Estimates, from a fitted model

For each compound: ML-estimated elastic constant C12 [gigapascals]; ML-estimated shear modulus G [GPa]; ML-estimated formation enthalpy [eV/atom]
Ga0.05Mn0.95NbV (space group Im-3m) = 129 68 -0.14
Ag0.97Au0.03 = 92 31.0 0.00
MnSn = 34.2 42.3 -0.09
PrFe3Br12 = 12.0 7.6 -1.0
HgH = 23.3 8.2 0.18
RhVSe4 = 35.6 23.6 -0.62
Cs2RuF6 = 14.2 9.4 -2.6
Mo3P7 = 100 126 -0.52
Ti0.9P0.1 = 80 63 -0.37
LiBrO3 = 19.1 19.4 -0.74
Co2.5Fe0.5O4 = 161 73 -1.4
MnNbV (space group Im-3m) = 142 66 -0.12
Sc4Te3Se6O6 = 31.4 23.5 -1.8
Nb3.38Ge0.62 = 134 74 -0.21
TmZn0.3Pd0.7 = 67 34.6 -0.78
Mg2AsF9 = 18.6 30.1 -3.1